Compound, Space group, Theory, Direct optical absorption coefficient α at λ = 589 nm [per μm]
Ca3F10Tl4, "P4/nmm, No. 129", ML-r2SCAN shifted to the HSE06 gap, 0.0